Estimated by a model fitted to DFT

Calculations on the Hf(10-11) [P6_3/mmc]/TmTl(100) [Pm-3m] interface with surrogate r2SCAN+rVV10 yield an interfacial work of separation of 2.88 J/m2.
Calculations on the Nb4O5(100) [P4_2/nmc]/ZrMo2O8(001) [C2/c] interface with surrogate r2SCAN+rVV10 (remark: this method failed a lab check: work of separation) yield an interfacial work of separation of 2.89 J/m2.